Output of a DFT surrogate.

When the (10-11) surface of Sn5Te4Se (R-3m) is calculated with ML-r²SCAN, the work function is 4.2 eV.